Machine-learning estimates, not calculations

Within ML-predicted r2SCAN+rVV10, cubic NbO(100)/orthorhombic perovskite BaTiO<sub>3</sub>(100) (remark: this method failed a lab check: work of separation) is found to have an interfacial work of separation of 3.91 J/m^2.

Within ML-predicted r2SCAN+rVV10, cubic La<sub>2</sub>Hf<sub>2</sub>O<sub>7</sub>(110)/cubic ZnTe(110) is found to have an interfacial work of separation of 0.44 J/m^2.

Within ML-predicted r2SCAN+rVV10, face-centered cubic Pd(111)/hexagonal Tc(10-11) is found to have an interfacial work of separation of 5.32 J/m^2.

Fd-3m LaMg2(100) on C2/m Ni3Sn4(001) was studied in ML-predicted r2SCAN+rVV10, where its interfacial work of separation equals 2.1 J/m^2.

Nb(110)/O-ended PtCoO<sub>2</sub>(01−11) (delafossite structure) was studied in ML-predicted r2SCAN+rVV10 (remark: this method has passed no lab check, and failed one on pairs that react), where its interfacial work of separation equals 4.27 J/m^2.

Within ML-predicted r2SCAN+rVV10, orthorhombic ScGe<sub>2</sub>(010)/monoclinic Nb<sub>2</sub>Se(100) is found to have an interfacial work of separation of 1.92 J/m^2.

Within ML-predicted r2SCAN+rVV10, hexagonal MoN(11-20)/PbFCl-type LaSF(001) (remark: this method failed a lab check: work of separation) is found to have an interfacial work of separation of 1.34 J/m^2.

t-HfO<sub>2</sub>(001)/tetragonal MnO<sub>2</sub>(100) was studied in ML-predicted r2SCAN+rVV10, where its interfacial work of separation equals 1.89 J/m^2.

Within ML-predicted r2SCAN+rVV10, P42/mnm TaO2(110) on P4/mmm FeNi(001) is found to have an interfacial work of separation of 2.27 J/m^2.

Within ML-predicted r2SCAN+rVV10, cementite-type Cr<sub>3</sub>C(011)/C49 ZrSi<sub>2</sub>(010) is found to have an interfacial work of separation of 4.62 J/m^2.

Within ML-predicted r2SCAN+rVV10, cubic RuGe(100)/trirutile-type Bi<sub>2</sub>MgO<sub>6</sub>(100) is found to have an interfacial work of separation of 3.01 J/m^2.

hexagonal Be(10-10)/tetragonal TaRu(101) was studied in ML-predicted r2SCAN+rVV10, where its interfacial work of separation equals 4.81 J/m^2.

tetragonal CuAl<sub>2</sub>(110)/monoclinic As<sub>2</sub>Se<sub>3</sub>(010) was studied in ML-predicted r2SCAN+rVV10 (remark: this method failed a lab check: work of separation), where its interfacial work of separation equals 0.94 J/m^2.

rhombohedral B<sub>13</sub>C<sub>2</sub>(0001)/monoclinic Pt<sub>3</sub>Si(11-1) was studied in ML-predicted r2SCAN+rVV10, where its interfacial work of separation equals 4.43 J/m^2.

Within ML-predicted r2SCAN+rVV10, Ag(001)/LiYF<sub>4</sub>(101) (scheelite structure) (remark: this method failed a lab check: a work of adhesion's change between two substrates) is found to have an interfacial work of separation of 0.4 J/m^2.

Within ML-predicted r2SCAN+rVV10, hexagonal Pd<sub>2</sub>Ge(10-10)/A15 W(110) is found to have an interfacial work of separation of 4.23 J/m^2.